Machine-learning estimates, not calculations

Compound; Method; Remark; Interfacial work of separation [J m-2]
LaRh(010) [Cmcm]/Pt3Ge2(100) [Pnma]; ML-estimated r²SCAN+rVV10; -; 2.88
I4/mmm ZrAl3(101) on P4/mbm Nb3B2(100); ML-estimated r²SCAN+rVV10; -; 4.1
P63/mmc BaNiO3(10-10) on P-3m1 BaMg2Bi2(0001); ML-estimated r²SCAN+rVV10; -; 1.21
Pnma Nb2C(100) on Fm-3m HoN(100); ML-estimated r²SCAN+rVV10; this method failed a lab check: work of separation; 2.66